{"formula": "KSc(CO3)2", "sg": "C2/c, monoclinic", "xc": "ML-r2SCAN + spin-orbit coupling", "k-linear spin-splitting coefficient of the valence band [eV Å]": 0.0000}
{"formula": "C10H20F2As4Yb", "sg": "P2_1/c, monoclinic", "xc": "ML-r2SCAN + spin-orbit coupling", "k-linear spin-splitting coefficient of the valence band [eV Å]": 0.0000}
{"formula": "CaHf(BO3)2", "sg": "R-3, rhombohedral", "xc": "ML-r2SCAN + spin-orbit coupling", "k-linear spin-splitting coefficient of the valence band [eV Å]": 0.0000}
{"formula": "ScCl3", "sg": "P6_3/mmc, hexagonal", "xc": "ML-r2SCAN + spin-orbit coupling", "k-linear spin-splitting coefficient of the valence band [eV Å]": 0.0000}